Surrogate-model predictions

## Hf0.5Zr0.5O2 in hafnia's polar orthorhombic form, with Hf and Zr in alternate (001) planes, vacancy of O next to interstitial Be
surrogate HSE06 results
remark: shallow levels aren't counted
energy of the +4/+2 transition above the valence band top: 3.01 eV

## monoclinic ZrO2, nearest-neighbor pair of a Li_i interstitial and an extra, interstitial Cl atom
ML-predicted HSE06 results
remark: shallow levels aren't counted
thermodynamic +1/0 level above the valence band: 3.28 eV

## β-Si3N4 [P63/m], Sc at a site normally held by Si as a nearest neighbour of Sn at a site normally held by Si
surrogate HSE06 results
remark: shallow levels aren't counted
0/-1 ionization level above the VBM: 0.67 eV

## alpha-Al2O3 [R-3c], La on Al's site next to Sn on Al's site
ML-HSE06 results
remark: shallow levels aren't counted
transition level above valence band (+2/+1): 0.47 eV

## 4H-SiC, N_Si-F_i pair
ML-predicted HSE06 results
remark: shallow levels aren't counted
transition level above valence band (0/-1): 2.7 eV

## α-quartz SiO2, complex of a single O atom replacing Si and substitutional As on the O site at nearest-neighbour separation
ML-estimated HSE06 results
remark: shallow levels aren't counted
transition level above valence band (+2/+1): 1.05 eV

## quartz-type GeO2, Si_Ge substitution beside a Li_Ge substitution
ML-HSE06 results
remark: shallow levels aren't counted
+1/0 level, VBM-referenced: 1.43 eV

## rutile SnO2 [P42/mnm], Si on Sn's site next to interstitial vanadium (V, which isn't a vacancy)
ML-predicted DFT-HSE06 results
remark: shallow levels aren't counted
ε(+2/+1) − Ev: 2.35 eV

## monoclinic HfO2, nearest-neighbour configuration of Ba occupying one Hf site and one O atom in an interstitial position
ML-HSE06 results
remark: shallow levels aren't counted
energy of the +1/0 transition above the valence band top: 0.84 eV

## 2H-MoS2, first-neighbour pair formed by substitutional Ba on the Mo site and substitutional Sn on the Mo site
ML-estimated HSE06 results
remark: shallow levels aren't counted
(-1/-2) level measured from the valence band maximum: 0.65 eV

## bixbyite In2O3 [Ia-3], B on the In site paired with Be in place of one In atom
ML-predicted HSE06 results
remark: shallow levels aren't counted
ε(0/-1) referenced to the valence band edge: 1.48 eV

## rhombohedral perovskite LaAlO3, Na interstitial paired with a single F atom replacing O at nearest-neighbour distance
ML-predicted HSE06 results
remark: shallow levels aren't counted
ε(+2/0) referenced to the valence band edge: 5.31 eV

## zinc-blende GaAs [F-43m], Se_As-Na_i pair
surrogate HSE06 results
remark: shallow levels aren't counted
+2/0 charge-state transition energy above the VBM: 1.18 eV

## zinc-blende SiGe, one Be atom in place of a host Ge atom in the first coordination shell of a single Cr interstitial, an ordered alloy
ML-estimated HSE06 results
remark: shallow levels aren't counted
transition level above valence band (0/-1): 0.81 eV

## cubic Y2O3 [Ia-3], Ge_Y-Be_i pair
ML-estimated HSE06 results
remark: shallow levels aren't counted
ε(+3/+1) referenced to the valence band edge: 2.97 eV

## wurtzite AlN [P63mc], Mn_Al-S_N pair
surrogate HSE06 results
remark: shallow levels aren't counted
+2/+1 level, VBM-referenced: 0.62 eV